# Values estimated by a neural network (not calculations)

With ML-r²SCAN, we obtain for amorphous SiO2/HfO2 with an oxide layer of 75% Nd and 25% Ca (remark: a learned potential made the glass; this method failed a lab check; the HfO2 is largely crystalline) a Vt shift of -0.693 V.
With ML-r²SCAN, we obtain for the a-SiO₂/a-HfO₂ heterostructure with a ternary oxide interlayer of 50 cation% Lu and 50 cation% Pm (remark: a learned potential made the glass; this method failed a lab check; the HfO2 is largely crystalline) a Vt shift of -0.399 V.
Calculations on amorphous SiO2/HfO2 with an oxide layer of 75% Nb and 25% Gd with ML-r²SCAN (remark: a learned potential made the glass; this method failed a lab check; the HfO2 is largely crystalline) yield a Vt shift of -0.186 V.
With ML-r²SCAN, we obtain for amorphous SiO2/HfO2 with an oxide layer of 75% W and 25% Ge (remark: a learned potential made the glass; this method failed a lab check; the HfO2 is largely crystalline) a Vt shift of -0.193 V.
With ML-r²SCAN, we obtain for the a-SiO₂/a-HfO₂ heterostructure with a ternary oxide interlayer of 50 cation% B and 50 cation% Lu (remark: a learned potential made the glass; this method failed a lab check; the HfO2 is largely crystalline) a Vt shift of -0.186 V.
Calculations on the a-SiO₂/a-HfO₂ heterostructure with a ternary oxide interlayer of 50 cation% Sn and 50 cation% Zr with ML-r²SCAN (remark: a learned potential made the glass; this method failed a lab check; the HfO2 is largely crystalline) yield a Vt shift of -0.101 V.
Calculations on the a-SiO₂/a-HfO₂ heterostructure with a ternary oxide interlayer of 75 cation% Ta and 25 cation% Al with ML-r²SCAN (remark: a learned potential made the glass; this method failed a lab check; the HfO2 is largely crystalline) yield a Vt shift of -0.032 V.
Calculations on the a-SiO₂/a-HfO₂ heterostructure with a ternary oxide interlayer of 50 cation% Li and 50 cation% Mg with ML-r²SCAN (remark: a learned potential made the glass; this method failed a lab check; the HfO2 is largely crystalline) yield a Vt shift of -0.658 V.